Surrogate-model predictions

When interstitially diffusing Fe carrying total charge 0 in polar orthorhombic HfO2 is calculated with estimated r2SCAN, the migration enthalpy is 1.57 eV.
We ran ML-predicted HSE06 on a complex of P on the Ga site and interstitial Na in zinc-blende GaSb (remark: shallow levels aren't counted) and found that its transition level for +1/-1 relative to the VBM is 0.71 eV.
When Zn migration by the vacancy mechanism in TiO2 (space group P42/mnm) (rutile, on Ti's site, paired with a vacancy of Ti, charge -4) is calculated with ML-estimated r2SCAN, the kinetic barrier to long-range diffusion is 1.74 eV.
When the 1NN complex of F substituting for O with one Li atom in place of a host Al atom in α-Al2O3 is calculated with ML-HSE06 (remark: shallow levels aren't counted), the transition level above valence band (0/-1) is 1.14 eV.